| Compound | Symmetry | Functional | Result |
|---|---|---|---|
| Cs6SrEuHf2Bi6 | P3 | ML-DFT (r2SCAN) | electronic dielectric permittivity ε_el (r2SCAN meta-GGA) 6.5 |
| C12H18N4O6U | P-1 | ML-DFT (r2SCAN) | electronic dielectric permittivity ε_el (r2SCAN meta-GGA) 2.8 |
| Sr3Te2O7 | P2_1/c | ML-hybrid DFT (HSE06) | high-frequency dielectric constant ε_∞ 3.5 |
| Ca2Bi2S5 | P-1 | ML-r2SCAN and r2SCAN+rVV10 | high-frequency dielectric constant ε_∞ 7.4 |